Within ML-r2SCAN, CaLaZn3Ga2Au [Cm] is found to have an imaginary part of the dielectric constant due to interband transitions at 0.75 eV of 41.4.